Estimates, from a fitted model

# ML-estimated modulus of rigidity [gigapascals]; ML-estimated bulk modulus [gigapascals]; ML-estimated Young's modulus [GPa]; ML-estimated melting point [K]
LaAl0.44Ni4.56 (space group P6/mmm) = 58 133 157 1571
Y6Co1.04Al1.96 = 29.2 57 77 1256
Zn3Si (space group Pmmn) = 34.9 78 93 693
Li4La3Si4 = 42.7 57 101 1525
CaCo4Sb10Si2 = 54 97 131 1163
Li3Fe2Br9 = 8.9 16.4 22.8 617
Yb2Si2Se7 = 18.7 42.5 51 1339
Ba₀.₀₅Eu₀.₉₅F₂ = 30.3 70 79 1609